# Learned estimates of DFT results (not simulated directly)

With ML-r²SCAN with HSE06's shift, we obtain for amorphous Hf65Cu35 oxide (remark: a learned potential made the glass; this method failed a lab check) a predicted optical band gap Eg from the Tauc plot of 4.19 eV.
Calculations on SrPt2AuB (space group P4mm) with ML-r2SCAN yield a formation energy from the elements of -0.65 eV/atom.